Values estimated by a neural network (not calculations).

| formula | space group | system | functional | ionization potential (IP) [eV] |
|---|---|---|---|---|
| B2Ge2O7 | P21/c | (010) surface, from the bulk band edges | ML-r²SCAN | 8.42 |
| (3 1 -1)-oriented monoclinic HgCaO2 surface | C2/m | from the bulk band edges | ML-HSE | 6.02 |
| (1 0 0)-oriented orthorhombic CaMgF4 surface | Cmc2_1 | from the bulk band edges | ML-HSE | 9.38 |
| (1 1 -2)-oriented triclinic BaNi2(PO4)2 surface | P-1 | from the bulk band edges | ML-r²SCAN+U | 7.14 |
| (1 3 0)-oriented orthorhombic CsCuThSe3 surface | Cmcm | from the bulk band edges | ML-r²SCAN+rVV10 | 4.49 |
| (1 1 0)-oriented tetragonal KAgGeS3 surface | P4_2/mmc | from the bulk band edges | ML-HSE | 4.41 |
| (21-30)-oriented hexagonal GdInO3 surface | - | from the bulk band edges | ML-HSE | 6.38 |
| (1 1 -1)-oriented monoclinic C5H5CoN7O2 surface | P2_1/c | from the bulk band edges | ML-HSE | 6.62 |